# ML estimates for known or invented materials

Compound & Symmetry & System & Method & Remark & Result \\
\hline
tetragonal YHf$_5$Ir$_2$Au$_2$ & P4/nmm & - & ML-r2SCAN & - & modulus of elasticity in shear 52 GPa \\
monoclinic RbAg$_5$Te$_8$ & C2/m & - & ML-r2SCAN & - & ω$_p$ 2.24 eV \\
orthorhombic Sc$_3$GeC & Cmcm & - & ML-r2SCAN & - & modulus of elasticity in shear 72 GPa \\
rhombohedral CdAlSbTe & R3m & H at an interstitial site & an ML model of the study of a defect (r²SCAN+rVV10, against HSE06's band edges) & further charges may be stable & defect formation energy for a midgap Fermi level, minimized over the allowed atomic chemical potentials 1.78 eV \\